Q: What does ML-r2SCAN give for Co3Sc/amorphous Al2O3 (remark: a learned potential made the glass; this method failed a lab check)?
A: The effective work function is 3.7 eV.

Q: What does ML-r2SCAN give for the (601) surface of Cr6Ir7Pd7 in C2/m?
A: The surface formation energy is 2.1 J/m².

Q: What does ML-r2SCAN+rVV10 with HSE06 band edges give for the YGa2(0001)/GeSe(100) interface (remark: this method failed a lab check)?
A: The Schottky barrier to the conduction band is 0.2 eV.

Task: estimate the ML-r2SCAN, quasi-harmonic to first order result for Nb5Ge3B in P63/mcm.
Answer: average linear CTE at 300 K (r2SCAN) 7 ppm/K